PCl2O2·ClF [Pnma]
functional: ML-r²SCAN+rVV10
hole mass: 8.1 m_e

BeZr on amorphous Al2O3
functional: ML-r²SCAN
remark: a learned potential made the glass; this method failed a lab check
effective work function: 3.64 eV

GaB2 [P6/mmm]
functional: ML-r²SCAN
phonon-limited resistivity at 300 K: 4.7 μΩ cm

CaMnTe2 [P-3m1]
functional: ML-r²SCAN
shear modulus: 25.7 GPa

dimanganese trisulfate (Mn2(SO4)3) [R-3]
functional: ML-r²SCAN+U
bulk modulus: 46.1 GPa

amorphous Si-Sn-Zr-O (cation ratio Si:Sn:Zr = 52:40:8)
functional: ML-r²SCAN+rVV10
remark: a learned potential made the glass
Young's modulus: 79 GPa

orthorhombic SiS2(010)/monoclinic HfS3(001) heterointerface
functional: ML-r²SCAN+rVV10 with HSE06 band edges
valence offset (film less substrate): -0.26 eV

amorphous BaAlSiBON (15.8 at.% Ba, 15.8 at.% Al, 8.4 at.% Si, 4 at.% B, 43.7 at.% O and 12.3 at.% N)
functional: ML-r²SCAN
remark: a learned potential made the glass
static dielectric constant: 10.8

Tl(0001) on an orthorhombic perovskite-structured LaInO3(001) substrate
functional: ML-r²SCAN+rVV10 with HSE06 band edges
electron barrier: 1.49 eV

Mn3H13P7O17 [P1], P self-interstitial, under the most favorable growth conditions for the defect
functional: ML-r²SCAN with HSE06 band edges
remark: further charges may be stable
formation energy with Fermi level in mid gap: 5.21 eV

LiCuTe [R-3m], (10-17) surface
functional: ML-r²SCAN+rVV10
ionization energy: 4.03 eV

amorphous Se-S-In (17 at.% S and 11 at.% In, balance Se)
functional: ML-r²SCAN
remark: a learned potential made the glass
static dielectric constant: 10.6

Nb/InGaAs2(110) interface
functional: ML-r²SCAN
interface energy: 0.09 J/m²

amorphous Te-Ge-Sb (33 at.% Ge and 18 at.% Sb, balance Te)
functional: ML-HSE
remark: a learned potential made the glass
predicted gap without tail states: 1.19 eV

BaTi6Al15Zn [P4/mmm]
functional: ML-r²SCAN
predicted band gap: 0.00 eV

C2H8AgAsF6N2 [Pnma]
functional: ML-HSE
predicted band gap: 4.54 eV